These calculated values have been blurred a little, so none is exact

approximate HSE06 gives the Si vacancy adjacent to substitutional Ga on the Si site in 4H-SiC (remark: Ga_Si–v_Si(+1) can rearrange into a lower defect; Ga_Si–v_Si(0) can rearrange into a lower defect; Ga_Si–v_Si can rearrange into a lower defect; at or just beyond a band edge in HSE06) a transition level below conduction band (+1/0) of 4.02 eV.